These calculated values have been blurred a little, so none is exact

With approximate DFT-HSE06, we obtain for a Si–F defect pair (Si(Hf)–F(O)) in monoclinic hafnia a binding energy (positive if they attract) (between neutral defects) of 0.49 eV.

Calculations on a Ge–C defect pair (Ge(Zr)–C(O)) in monoclinic zirconium dioxide (P21/c) with approximate DFT-HSE06 (remark: the host may rearrange around C_O–Ge_Zr(+6); C_O–Ge_Zr(+6) may not be converged; C_O(+6) may not be converged) yield a binding energy (positive if they attract) (C_O(+6) + Ge_Zr(0) → C_O–Ge_Zr(+6)) of 0.83 eV.

Calculations on a Sn–Ge defect pair (Sn(Ga)–Ge(Ga)) in wurtzite gallium nitride with approximate DFT-HSE06 yield a binding energy (positive if they attract) (Fermi level at the conduction band's bottom) of -0.72 eV.